Machine-learning estimates for possibly hypothetical materials (not first-principles results):

Compound  Method  Remark  Result
Tl (0001)/PbWO₄ (001) stack  ML-r²SCAN+rVV10  this method failed a lab check  interface separation energy 0.4 J m⁻²
glassy (ZnO)₀.₈₂₄(Al₂O₃)₀.₁₇₆  ML-r²SCAN+rVV10  a learned potential made the glass  gravimetric density 4.7 g/cc
glassy (Nb₂O₅)₀.₅₁₂(ZrO₂)₀.₃₇₈(Li₂O)₀.₀₆₃(ZnO)₀.₀₄₇  ML-r²SCAN+rVV10  a learned potential made the glass  gravimetric density 4.6 g/cc
glassy (BaO)₀.₄₃(ZrO₂)₀.₃₂(HfO₂)₀.₂₅  ML-r²SCAN+rVV10  a learned potential made the glass  Young's modulus 73 GPa